Predictions of a model fitted to DFT for materials that may not exist (not first-principles results).

When amorphous Ag72Al15Mg13 oxide is calculated with ML-r²SCAN+rVV10 (remark: a learned potential made the glass), the energy of formation is -1.3 eV/atom.
When NbZrAs in Pnma is calculated with ML-DFT-PBEsol, the shear modulus G is 90 GPa.
We ran ML-DFT-r2SCAN on a-Hf–Si–Sr–O–N (22.5 at.% Hf, 9.1 at.% Si, 7.9 at.% Sr, 40 at.% O and 20.6 at.% N) (remark: a learned potential made the glass) and found that its static relative permittivity is 16.
When Pm-3m ZrRu(100) on R-3m LiCoO2(10-14) is calculated with ML-r²SCAN+rVV10 with HSE06 band edges (remark: this method failed a lab check), the E$_c$ − E$_F$ at the interface is 1.4 eV.
We ran ML-DFT-r2SCAN on ZnFe6TePd4 in Imma and found that its Drude plasma energy ħΩ_p is 3.9 eV.
We ran ML-HSE06 + spin-orbit coupling on the junction between Hg$_{0.3125}$Mg$_{0.6875}$Te and CdTe on a (001) MgTe substrate (remark: this method failed a lab check) and found that its valence-band offset (Hg$_{0.3125}$Mg$_{0.6875}$Te minus CdTe) is -0.3 eV.
We ran ML-DFT-r2SCAN on the (010) surface plane of Pd$_5$Pt$_3$Sm$_2$ in Ibam and found that its surface energy γ is 1.5 J/m2.
When Sn$_4$IrNi in P4/mmm is calculated with ML-DFT-r2SCAN, the bulk modulus is 112 GPa.
We ran ML-DFT-r2SCAN on the (211) surface plane of GaTi$_2$ in I4/mcm and found that its surface energy γ is 1.9 J/m2.
We ran ML-r²SCAN+rVV10 on a film of Cd(0001) on NiGe(011) (remark: this method failed a lab check) and found that its separation work is 1.4 J/m2.
We ran ML-r²SCAN+rVV10 with HSE06 band edges on monolayer α-In2Se3 (tetrahedral In down) on VN(100) (remark: this method failed a lab check) and found that its E$_c$ − E$_F$ at the interface is 0.0 eV.
We ran ML-DFT-HSE06 on the (01$\bar{1}$2) surface plane of Bi$_4$Sb$_2$Se$_3$ in P$\bar{3}$m1 (from the bulk band edges) and found that its ionization potential (IP) is 4.6 eV.
We ran ML-DFT-r2SCAN on the (33$\bar{1}$) surface plane of PtSi$_2$O$_6$ in C2/c and found that its surface energy γ is 1.3 J/m2.
We ran ML-r²SCAN+rVV10 on Al$_3$AsTe$_3$ in Pmn2$_1$ and found that its mean κ$_{lat}$ at 300 K with no phonon–isotope scattering (r2SCAN phonon BTE) is 7 W/m-K.
We ran ML-DFT-HSE06 on MgGa2P2 in P63/mmc and found that its estimated bandgap energy is 0.6 eV.
When Au$_3$Ti/a-Al$_2$O$_3$, with 2 O/nm² at the interface is calculated with ML-DFT-r2SCAN (remark: a learned potential made the glass; this method failed a lab check), the eWF is 4.7 eV.
When calcium at the scandium position (Ca$_{Sc}$) in Sc$_2$Sr$_3$O$_6$ in I4/mmm (in the growth environment that most promotes this defect) is calculated with ML-r²SCAN with HSE06 band edges (remark: further charges may be stable), the midgap formation energy is 0.1 eV.
When Si17C18 in Cm is calculated with ML-DFT-r2SCAN, the bulk modulus is 230 GPa.
We ran ML-DFT-HSE06 on Mn3V(H2IrO3)8·4H2O in P1 and found that its estimated bandgap energy is 1.8 eV.
When Mg on In's site in Sr3In2P4 in Pnnm is calculated with ML-DFT-HSE06 (remark: further charges may be stable), the acceptor ionization energy (0/1-) is 0.0 eV.
We ran ML-r²SCAN+rVV10 on amorphous Ta50P50 oxide (remark: a learned potential made the glass) and found that its ρ is 5.0 g/cm3.
We ran ML-r²SCAN+rVV10 on a Ba$_2$ZrO$_4$(001) [I4/mmm]/La$_2$Pd$_2$O$_5$(110) [P4$_2$/m] junction (remark: this method failed a lab check) and found that its ideal work of separation (W$_{sep}$) is 1.3 J/m2.
We ran ML-DFT-r2SCAN on the (10$\bar{1}$7) surface plane of Pd$_6$La$_2$Sb in R$\bar{3}$m and found that its r²SCAN adsorption energy of H is -0.7 eV.
We ran ML-r²SCAN with HSE06's shift on a-SbTeSe (atomic ratio Sb:Te:Se = 28:46:26) (remark: a learned potential made the glass; this method failed a lab check) and found that its estimated Tauc bandgap E$_g$ is 0.7 eV.